Estimates from a network trained on simulations (not first-principles results):

crystal  theory  remark  Young's modulus [GPa]
amorphous Ge45Ga36Zn12Al7 oxide  ML-r2SCAN+rVV10  a learned potential made the glass  85
non-crystalline AgGaAsSb (atomic ratio Ag:Ga:As:Sb = 38:14:42:6)  ML-r2SCAN+rVV10  a learned potential made the glass  46.7
a-Ag4Sb  ML-r2SCAN+rVV10  a learned potential made the glass  49.9
non-crystalline Si22.4Ba5.9B4.4Al4O63.3  ML-r2SCAN+rVV10  a learned potential made the glass  54